# Output of a DFT surrogate for possibly hypothetical materials

Crystal; Functional; Valence offset (film less substrate) [eV]
Fm3̄m NaCl (100) deposited on I4̄2d ZnSnP₂ (110), lattice match 2; ML-r2SCAN+rVV10 with HSE06 band edges; -3.0